Within ML-r2SCAN+U shifted to the HSE06 gap, Fr$_2$K$_3$USnO$_7$ [C2/m] is found to have an Abbe number of 34.4. Within ML-r2SCAN shifted to the HSE06 gap with spin–orbit coupling, CsRbB$_2$Cl$_8$ [R$\bar{3}$] is found to have an Abbe number of 53.6. La2P4O13 [F222] was studied in ML-r2SCAN shifted to the HSE06 gap, where its Abbe number equals 74. La$_8$MgNi$_3$O$_{16}$ [Cmmm] was studied in ML-r2SCAN+U shifted to the HSE06 gap, where its Abbe number equals 29.6. Within ML-r2SCAN+U shifted to the HSE06 gap, TlPaBr6 [R3] is found to have an Abbe number of 13.5. Within ML-r2SCAN shifted to the HSE06 gap, Cs$_2$Ca$_2$Tl$_2$HgF$_{14}$ [P3] is found to have an Abbe number of 44.8. Within ML-r2SCAN+rVV10 shifted to the HSE06 gap, Tl2OsO2Br4 [I4/mmm] is found to have an Abbe number of 8.7. C$_3$H$_5$N$_4$NaSe$_6$ [P2$_1$/c] was studied in ML-r2SCAN+rVV10 shifted to the HSE06 gap, where its Abbe number equals 6.7. Within ML-r2SCAN shifted to the HSE06 gap, RbWO2(AsO4) [P21/c] is found to have an Abbe number of 32.2. Ba$_5$SnS$_6$ [C2/m] was studied in ML-r2SCAN shifted to the HSE06 gap, where its Abbe number equals 10.9. Within ML-r2SCAN shifted to the HSE06 gap, LiCu(MoO$_4$)(OH) [P2$_1$/m] is found to have an Abbe number of 29.4. Within ML-r2SCAN shifted to the HSE06 gap, La4Y3LuTe4O24 [P212121] is found to have an Abbe number of 43.3. Within ML-r2SCAN shifted to the HSE06 gap, ZrZnF$_4$ [P2$_1$/c] is found to have an Abbe number of 10.3. Fr5ClF4 [C2/m] was studied in ML-r2SCAN+rVV10 shifted to the HSE06 gap, where its Abbe number equals 54.5. Li$_2$NiScF$_7$ [Pnma] was studied in ML-r2SCAN+U shifted to the HSE06 gap, where its Abbe number equals 85. Cs$_4$Rb$_3$NaCl$_8$ [R$\bar{3}$m] was studied in ML-r2SCAN+rVV10 shifted to the HSE06 gap, where its Abbe number equals 48.4.